Surrogate-model predictions

barium fluoride (111) [Fm-3m]/MgBe2N2(0001) [P-3m1] stack by ML-r2SCAN+rVV10 => work of separation 0.6 J/m²
KPrO2(0001) [R-3m]/strontium metavanadate (001) [Pnma] stack by ML-r2SCAN+rVV10 => work of separation 0.7 J/m²
BaAg5(10-10) [P6/mmm]/scandium monosilicide (001) [Cmcm] stack by ML-r2SCAN+rVV10 => work of separation 1.8 J/m²
Fm-3m Pd(100) on Fm-3m GeTe(111) by ML-r2SCAN+rVV10 (remark: this method failed a lab check: work of separation) => work of separation 2.5 J/m²